Predictions of a model fitted to DFT for known or invented materials:

ML-r²SCAN+rVV10 predicts that bilayer YGaBr (remark: this method failed a lab check) has a work of separation of 0.238 J m-2.

ML-DFT-r2SCAN gives Cr3Ag on amorphous HfO2 (remark: a learned potential made the glass) a work of adhesion Wad for rigid separation of 1.24 J m-2.

ML-DFT-r2SCAN predicts that C12H21NO (P-1) (at 300 K) has a lattice contribution to thermal conductivity in the isotopically pure limit of 1.59 W m-1 K-1.

ML-DFT-r2SCAN predicts that ErMgAu (P-62m) has a room-temperature resistivity of 39.0 μΩ·cm.

ML-DFT-r2SCAN predicts that amorphous B34Co57Fe5Hf4 (remark: a learned potential made the glass) has an energy of formation of -0.09 eV/atom.

ML-r²SCAN with HSE06 band edges gives a CuAl2/Ge(100) Schottky junction (remark: this method failed a lab check) an Ec − EF at the interface of 0.57 eV.

ML-DFT-r2SCAN gives a (110)-oriented surface of Ca5Sn2N6 (C2/c) (from the bulk band edges) an ionization energy of 3.41 eV.

ML-r²SCAN with hybrid band edges predicts that Ta0.9Er0.1O2.4 on top of 4H-SiC (remark: a learned potential made the glass; this method failed a lab check; 4f levels left out) has a conduction-edge offset (Ta0.9Er0.1O2.4 minus 4H-SiC) of 0.34 eV.

an ML model of a learned potential gives amorphous SiO2-Y2O3-Ta2O5 (20.6 mol% Y2O3 and 4.4 mol% Ta2O5, balance SiO2) a mass density of 3.64 g cm⁻³.

ML-DFT-r2SCAN gives a (120)-oriented surface of Pt5Al2 (Cccm) a workfunction of 5.12 eV.

ML-DFT-r2SCAN predicts that Li2Pr4O2Cl9 (P2_1/m) has an electron band mass of 5.9 mₑ.

an ML model of the study of a defect (r²SCAN, against HSE06's band edges) gives a Si substitutional on B (SiB) in AgBS2 (I-42d) (remark: further charges may be stable) a ΔEf of the defect at midgap under optimal growth conditions for its formation of 1.49 eV.

ML-DFT-r2SCAN gives a (11-21)-oriented surface of Ti3Al2Cu8Si (P-31m) an E_surf of 1.85 J m-2.

ML-DFT-r2SCAN predicts that YRu4Ge12 (Im-3) has a mean linear CTE at 300 K of 9.7 10⁻⁶/K.

ML-HSE06 + spin-orbit coupling predicts that In0.1875Al0.8125As/Al0.5625Ga0.4375As0.375P0.625, coherently strained to (001)-oriented InP (remark: this method failed a lab check) has a VBO (In0.1875Al0.8125As − Al0.5625Ga0.4375As0.375P0.625) of -0.09 eV.

ML-DFT-r2SCAN gives the (103) surface of VFe6Ge (P4/mmm) an E_surf of 2.29 J m-2.

ML-DFT-HSE06 predicts that K3Y2ScS6 (P-1) has an ε_inf of 4.48.

ML-r²SCAN+rVV10 with HSE06 band edges gives Ta(110)/Ta2O5(100) an Ec − EF at the interface of 0.91 eV.

ML-DFT-r2SCAN gives Mg2As2Te (P222_1) a shear elastic modulus of 17.7 GPa.

ML-r²SCAN+rVV10 gives amorphous Ge23Te37Se40 (remark: a learned potential made the glass) a Young's modulus of elasticity of 16.6 GPa.

ML-r²SCAN+rVV10 gives Sr3V2O8(0001) (R-3m)/MoTe2(0001) (P6_3/mmc), fit 2 (remark: this method failed a lab check) a work of separation of 0.33 J m-2.

ML-DFT-r2SCAN predicts that the ZrO2–crystalline CuN interface (remark: a learned potential made the glass) has a work of adhesion Wad for rigid separation of 1.50 J m-2.

ML-DFT-r2SCAN gives ZrGe2 on InP(110) a specific interfacial energy of 0.33 J m-2.

ML-r²SCAN+rVV10 predicts that two-layer PbP2Se4 (remark: this method failed a lab check) has a work of separation of 0.268 J m-2.

ML-r²SCAN with HSE06 band edges gives a Li vacancy defect (VLi) in alpha-Li3AlF6 (remark: further charges may be stable) an ε(0/-) − Ev of 2.68 eV.

an ML model of the study of a defect (r²SCAN, against HSE06's band edges, with one trapped carrier's self-interaction removed) gives Ni on Ga's site in Y3Ga5O12 (Ia-3d) (remark: further charges may be stable) a ΔEf of the defect at midgap under optimal growth conditions for its formation of 0.36 eV.

ML-PBE0 predicts that BaMgTiSnO6 (F-43m) has an ε_inf of 4.26.

ML-DFT-r2SCAN gives Sr3(AcO3)2 (C2/m) a K0 of 83 GPa.

ML-r²SCAN+rVV10 with HSE06 band edges gives single-layer α-In2Se3 (octahedral In down) contacted by Ir(111) (remark: this method failed a lab check) an Ec − EF at the interface of -0.28 eV.

ML-r²SCAN+rVV10 predicts that single-layer WSSe (S side down) contacted by TaN(110) has a work of adhesion W_adh for rigid separation of 1.47 J m-2.

ML-r²SCAN+rVV10 with HSE06 band edges gives Si(111) (Fd-3m)/RbLuSe2(10-14) (R-3m) a VBO (Si − RbLuSe2) of 1.21 eV.

ML-r²SCAN+rVV10 predicts that Ag2F(01-11) (P-3m1)/Cu(100) (Fm-3m), fit 2 (remark: this method failed a lab check) has a work of separation of 1.91 J m-2.